Machine-learning estimates, not calculations

Calculations on Li on Hf's site next to Ti on Hf's site in HfO2 (Pca21) with ML-predicted HSE yield a binding energy of the complex (neutral pair from neutral constituents, positive = bound) of 0.39 eV.